Estimates, from a fitted model

For each compound: ML-estimated direct band-gap energy [eV]; ML-estimated static dielectric constant
Ge0.97Sn0.03S 1.55 21.4
NbCoGe2W2O12 1.94 17.7
Co(GeP)3 1.04 25.4
Sn0.94Ag0.06Se 0.83 55
hexagonal Bi2H18C3S9O3 (P63/mmc, No. 194) 2.92 9.6
TiBaO2 1.01 18.4
Li0.9Cs0.1F 11.66 8.4
Mo0.995Ga0.005Se2 1.46 13.8
ZrPCl 1.85 17.2
orthorhombic NbCu3Te2O2 (Cmm2, No. 35) 1.77 9.3
Fe0.52V1.48O3 1.23 19.0
triclinic AlSi4H4Br3O2 (P-1, No. 2) 4.25 5.3
Ba2Al4GeS10 3.98 9.8
IrSi3Se3 1.62 16.2
Br3K2Li (P-3m1) 6.59 6.0
Zn0.0038Si0.0922Ge0.882Sn0.022 0.85 16.3
rhombohedral NaYSe2 (R-3m, No. 166) 3.78 12.3
MgAl4Ir2Cl4O9 2.65 6.4
Zn2Ge2Sb3P 1.05 16.4
WSeO 1.67 14.2
K3Nb3Ru2O13 1.73 16.8
Al0.02In1.98Se3 1.92 12.8
SrDyAgSe3 (Pnma) 2.37 14.4
CrRbO2 3.46 10.4
Zr3K4S14 2.61 10.7
TlYSrSe3 2.44 17.7
FeSCl 1.79 8.6
YWN3 2.52 18.8
CdCrO2 1.97 13.7
Pb4Sn2Fe4Nb2O21 2.32 42.1
Ge2SO 2.15 14.9
Hf2N2O 3.14 19.6